compound	space group	system	method	remark	result
MoSi₂(001) (I4/mmm) deposited on LiC(101) (Immm)	-	-	ML-r2SCAN+rVV10	this method failed a lab check	ideal work of separation (W_sep) 1.02 J/m²
praseodymium scandium oxide (PrSc₂O₃)	#164	-	ML-r2SCAN meta-GGA	4f levels left out	predicted band-gap energy 0.00 eV
amorphous Si89Ta11 oxynitride with 10% N	-	-	an ML model of a learned potential	-	mass density ρ_m 2.88 g cm⁻³
zirconium copper silicide (ZrCuSi)	#194	(0001) slab	ML-r2SCAN meta-GGA	-	electron work function 2.84 eV